A fitted model's guesses for known or invented materials (not simulated directly)

With ML-r²SCAN, we obtain for K3AlSi2O7 (P63/mmc, #194) (T/K = 300) a median phonon group velocity (heat-carrying modes) of 3.80 km s⁻¹. With ML-r²SCAN, we obtain for La2Zn4PO8 (P-1) (at 300 K) a median phonon group velocity (heat-carrying modes) of 2.41 km s⁻¹. With ML-r²SCAN, we obtain for Cd4Ga6O13 (I-43m, #217) (T/K = 300) a median phonon group velocity (heat-carrying modes) of 2.23 km s⁻¹. With ML-r²SCAN, we obtain for Ca4AlSbO8 (Cmcm) (at 300 K) a median phonon group velocity (heat-carrying modes) of 3.67 km s⁻¹. With ML-r²SCAN, we obtain for SrMgF4 (P4/mmm) (at 300 K) a median phonon group velocity (heat-carrying modes) of 3.10 km s⁻¹. With ML-r²SCAN+rVV10, we obtain for SiH4LiN3 (P21/c) (at 300 K) a median phonon group velocity (heat-carrying modes) of 3.67 km s⁻¹. With ML-r²SCAN+rVV10, we obtain for GeO (Cmc21) (at 300 K) a median phonon group velocity (heat-carrying modes) of 2.58 km s⁻¹. Calculations on Ca2H12N4Cl3F (P-1) (at 300 K) with ML-r²SCAN+rVV10 yield a median phonon group velocity (heat-carrying modes) of 2.43 km s⁻¹.